Estimates, from a fitted model

# ML-estimated Debye temperature θ_D [kelvin]; ML-estimated formation enthalpy [eV/atom]; ML-estimated incompressibility [gigapascals]; ML-estimated Young modulus [GPa]
Nb3As2: 368, -0.65, 173, 220
LaTi2Pd2C: 289, -0.72, 131, 140
Sc3Cu2Br2N3: 343, -1.47, 79, 110
BaRh2Si2: 296, -0.90, 71, 130
FeVH3C2O4: 410, -1.19, 56, 66
FeAs2Se6: 185, -0.18, 26.3, 38
Nd2SrNiO5: 368, -3.00, 127, 160
Nb20.4Al0.855Ru4.845Ge3.9: 399, -0.33, 218, 250
NdSc2In7 (I4/mmm): 216, -0.51, 65, 80
AgCdSbS3: 184, -0.39, 35.9, 38
BaZnSbCl: 207, -1.41, 38.7, 43
InRhTa: 248, -0.38, 180, 170
Ta0.9Sc0.1Al3: 520, -0.32, 128, 230
Ca13Ga6Pt6Au6: 228, -0.81, 75, 80
CeTaNi4: 312, -0.37, 156, 180
SMn2As2: 289, -0.48, 47.9, 90
Li4Ce3Cu3Ni2O12: 440, -2.26, 115, 160
TaV2Ti4: 249, -0.01, 125, 90
InCoRh: 272, -0.18, 161, 140
Cs0.9215Rb0.0285Ni1.86Se2: 156, -0.65, 29.6, 35
Fe0.017Ni0.833V2Se4: 271, -0.76, 81, 100
Ca3Ti3Fe2O12: 629, -3.01, 164, 210
Re0.4Ru0.6: 474, -0.10, 333, 480
SrCaSi2O6: 538, -3.41, 95, 130
YbZn2Sb1.4Pd0.6: 198, -0.63, 64, 63
Ta0.16Fe0.84: 397, -0.07, 173, 240
La6ZnAs15 (Imm2, No. 44): 276, -0.98, 66, 90
VClP2O7: 381, -2.27, 27.0, 61
YCo2B2C: 533, -0.49, 192, 210
NdIn6.61Ga5.39: 200, -0.20, 56, 57
VTiFe: 435, -0.21, 176, 180
Tb2Fe3Ge5: 325, -0.51, 115, 140